Estimates from a network trained on simulations:

Calculations on TlSr(N₃)₃·H₂O (P1̄, no. 2) with ML-r2SCAN meta-GGA yield an effective mass (holes) of 5.1 m0.